| Crystal | Symmetry | Theory | Result |
|---|---|---|---|
| Ni2 Pd2 Pt4 Si1 | I4/mmm, #139 | ML-DFT (r2SCAN) | SOC-corrected cohesive energy 5.05 eV/atom |
| Hg1 Rb1 Te1 Tl1 | F-43m, #216 | ML-r²SCAN+rVV10 | bandgap pressure coefficient α$_{P}$ -66 meV/GPa |
| Al3 Ge2 Mn1 V3 | C2/m, #12 | ML-DFT (r2SCAN) | C13 53 GPa |
| Au1 Be5 Te4 | Cmcm, #63 | ML-DFT (r2SCAN) | DOS at E$_{F}$ 0.143 per eV per atom |
| ScAg2Au2 | C2/m | ML-DFT (r2SCAN) | α$_{s}$ (opaque sample) 43.1 % |
| Bi5 K1 Nb4 O18 | Cm, #8 | ML-r²SCAN with spin–orbit coupling | CB spin splitting 70.3 meV |
| Ac6 Ba2 Eu1 O12 | R-3, #148 | ML-DFT (r2SCAN) | density-of-states mass m$_{d}$* for holes 16.7 m0 |
| Br1 Ge9 H10 N1 O2 | P-1, #2 | ML-r²SCAN+rVV10 | theoretical minimum κ$_{L}$ 0.511 W/(m·K) |